Within ML-r²SCAN+rVV10 with HSE06 band edges, an Al(001)/SrO(001) stack is found to have an n-type SBH of 1.36 eV.
a V(110)/GaPO4(01−12) stack was studied in ML-r²SCAN+rVV10 with HSE06 band edges, where its n-type SBH equals 2.31 eV.
Ni(001) on WO3(−101) (monoclinic tungsten trioxide structure) was studied in ML-r²SCAN+rVV10 with HSE06 band edges, where its n-type SBH equals 0.01 eV.
a Rh(111)/BeAl2O4(100) stack was studied in ML-r²SCAN+rVV10 with HSE06 band edges, where its n-type SBH equals 5.60 eV.
Ir(111) on KCl(110) (rock salt structure) was studied in ML-r²SCAN+rVV10 with HSE06 band edges, where its n-type SBH equals 3.27 eV.
a Pt3Sn(111)/MgAl2O4(001) stack was studied in ML-r²SCAN+rVV10 with HSE06 band edges, where its n-type SBH equals 3.86 eV.
an Ag(001)/InTaO4(010) stack was studied in ML-r²SCAN+rVV10 with HSE06 band edges, where its n-type SBH equals 2.09 eV.
Within ML-r²SCAN+rVV10 with HSE06 band edges, a TiN(001)/layered boron nitride-type BN(0001) stack is found to have an n-type SBH of 1.50 eV.
Within ML-r²SCAN+rVV10 with HSE06 band edges, a Pt(001)/YF3(111) stack is found to have an n-type SBH of 5.18 eV.
Within ML-r²SCAN+rVV10 with HSE06 band edges, a TiAl(101)/Pb-terminated PbTiO3(100) stack is found to have an n-type SBH of 0.59 eV.
Sn(100) on Si-ended La2SiO5(010) (X1 oxyorthosilicate structure) was studied in ML-r²SCAN+rVV10 with HSE06 band edges, where its n-type SBH equals 2.24 eV.
Within ML-r²SCAN+rVV10 with HSE06 band edges, Ni(111) on MgCO3(10−14) (calcite structure) is found to have an n-type SBH of 2.74 eV.
Within ML-r²SCAN+rVV10 with HSE06 band edges, a Re(0001)/BaO(110) stack is found to have an n-type SBH of 0.32 eV.
a V(110)/LaInO3(100) stack was studied in ML-r²SCAN+rVV10 with HSE06 band edges, where its n-type SBH equals 0.55 eV.
an Os(0001)/KCl(110) stack was studied in ML-r²SCAN+rVV10 with HSE06 band edges, where its n-type SBH equals 2.87 eV.
a K(110)/SrMoO4(112) stack was studied in ML-r²SCAN+rVV10 with HSE06 band edges, where its n-type SBH equals 0.31 eV.